Estimates, from a fitted model

# ML-estimated high-frequency dielectric constant; ML-estimated bulk modulus K [GPa]; ML-estimated Debye temperature Θ_D [K]; ML-estimated total thermal conductivity [W m⁻¹ K⁻¹]
NaNbSiO₅ 3.6 88 530 2.73
NiHgP2O7 (C2) 3.2 84 371 1.98
HfS₁.₆Se₀.₄ 7.3 38.9 222 5.7
Cd₀.₉₅Zn₀.₀₅As₂ 11 45.2 216 1.87
ReCl3.038Br0.062 4.4 11.8 139 1.30
InLa₃NiSe₇ 6.9 51 221 0.85
AgF₄KNi 2.3 54 289 1.18
Al₀.₉₄In₀.₀₆N 4.3 200 867 26.8
TlH 8 19.0 107 19.9
Hf₀.₇₁Y₀.₂₉O₁.₉ 4.2 174 466 2.87
Ni₀.₃₆₈Fe₀.₅₅₂O 5.3 164 485 7.2
SbBr₂ 6.1 15.1 135 0.88
Ba3Y2P4S16 4.9 32.9 252 1.02
Al0.12Ga0.38In0.5P0.95As0.05 9 77 356 7.2
La₂InCoS₆ 7.4 74 281 1.17
NbTl2SiAg7S9 6.6 35.9 160 0.199